None of the values below was calculated or measured; each is a machine-learned estimate of what the named method would yield. Some random noise has been added.

Estimated HSE06 predicts the incremental interstitial binding energy for the defect in diamond cubic Si made by adding the Co interstitial to a dopant-vacancy complex of composition N4V (remark: all defects neutral) to be 0.1 eV.
The overall binding energy that estimated HSE06 assigns to a vacancy decorated with two Sn and one In on adjacent substitutional sites in α-germanium (remark: all defects neutral) is about 2.1 eV.
With estimated HSE06, the trapping energy (energy released when the neutral cluster binds one more neutral interstitial) for the defect in diamond-cubic Ge made by adding one Mn atom in an interstitial position to the vacancy-dopant cluster S2V is about 2.98 eV.
In the case of the Hf–Ba complex (Hf(Ge)–Ba(Ge)) in zinc-blende Si0.5Ge0.5 (chemically ordered alloy), the binding energy E_b for neutral defects (positive if bound) from estimated HSE06 is 0.79 eV.
If you need the binding energy (positive if they attract) (between neutral defects) for the complex formed by a substitutional Fe atom and a substitutional Hf atom (Fe_Si–Hf_Si) in diamond cubic silicon, estimated HSE06 gives 1.22 eV.
For a system consisting of the gallium–iron complex (Ga<sub>Si</sub>–Fe<sub>Ge</sub>) in zinc-blende Si<sub>0.5</sub>Ge<sub>0.5</sub> (long-range-ordered alloy), the estimated HSE06 pair binding energy (positive means attraction) for neutral pair from neutral constituents is about -0.24 eV.
In estimated HSE06, the binding energy of the complex (neutral defects, positive means attraction) associated with a Zn interstitial defect adjacent to a vanadium interstitial defect in zinc-blende SiGe (No. 216, long-range-ordered alloy) is 1.3 eV.
For a system consisting of Br incorporated on the Si sublattice complexed with Sb incorporated on the Ge sublattice (Br_Si–Sb_Ge) in zinc-blende SiGe (F4̄3m, an ordered alloy), the estimated HSE06 binding energy of the complex for neutral pair from neutral constituents (energy released on pairing) is 0.86 eV.
